# Machine-learning estimates for real and hypothetical materials (not simulated directly)

Calculations on AgNiCrF6 (P-31c) with ML-r2SCAN+U and HSE06 yield a refractive index of 1.547. With ML-HSE06, of the electrons alone, at long wavelengths, we obtain for Ac2Ti4O11 (C2/m) a refractive index of 2.10. With ML-DFT-HSE06, we obtain for Ba₃NbP₃O (Pnma) a refractive index of 2.54. Calculations on Nd2PaNbO8 (P-42m) with ML-r2SCAN, of the electrons alone, at long wavelengths yield a refractive index of 2.18. With ML-r2SCAN+U and HSE06, we obtain for Hg2VWO6 (C2/m) a refractive index of 2.51. With ML-HSE06, on the structure from r2SCAN, of the electrons alone, at long wavelengths, we obtain for Na₆Mn₂₃Zn₃O₄₀ (P2₁/c) a refractive index of 2.23. With ML-DFT-HSE06, we obtain for Cs₂LiTbCl₆ (Fm-3m) a refractive index of 1.68. Calculations on Cu₂ZnGeS₄ (I-42m) with ML-DFT-r2SCAN yield a refractive index of 2.86.